Machine-learning estimates, not calculations

| compound | functional | remark | ideal work of separation [J m⁻²] |
|---|---|---|---|
| bcc V(110) on a hexagonal C(0001) substrate | estimated r²SCAN+rVV10 | - | 1.9 |
| 1T'-MoTe<sub>2</sub>(001) on a hexagonal MoC(11-20) substrate | estimated r²SCAN+rVV10 | - | 1.22 |
| trigonal Ag<sub>2</sub>F(01-11) on a cubic Ar(110) substrate | estimated r²SCAN+rVV10 | this method failed a lab check: work of separation | 0.15 |
| P6/mmm FeSn(20-21) on P42/n Nb3Si(100) | estimated r²SCAN+rVV10 | - | 2.87 |
| rutile IrO<sub>2</sub>(101) on a cubic LaRu<sub>2</sub>(111) substrate | estimated r²SCAN+rVV10 | - | 3.47 |
| Zn(0001) on MgF2(101) (rutile structure) | estimated r²SCAN+rVV10 | this method failed a lab check: a work of adhesion's change between two substrates | 0.31 |
| orthorhombic Cr<sub>3</sub>C<sub>2</sub>(001) on a hexagonal NbB<sub>2</sub>(0001) substrate | estimated r²SCAN+rVV10 | - | 5.42 |
| P63/mmc Ti2GaC(0001) on R-3c LaAlO3(10-14) | estimated r²SCAN+rVV10 | this method failed a lab check: work of separation | 2.48 |